Estimates for ideal, clean interfaces

crystal; functional; remark; work of separation [J/m²]
LaCuOSe(101) (P4/nmm) on a KH(100) (Fm-3m) substrate; estimated r²SCAN+rVV10; -; 0.65
Cr2AlC(0001) (P6_3/mmc) on a PdCoO2(01-15) (R-3m) substrate; estimated r²SCAN+rVV10; -; 3.85
CaTi2O4(001) (Cmcm) on a MoSe2(0001) (P6_3/mmc) substrate; estimated r²SCAN+rVV10; this method failed a lab check: work of separation; 1.22
HfN(100) (Fm-3m) on a Ti2GaC(10-10) (P6_3/mmc) substrate; estimated r²SCAN+rVV10; -; 3.09